* MgGeN2 (Pna21, #33): ML-r²SCAN, of the electrons alone, at long wavelengths optical refractive index 2.1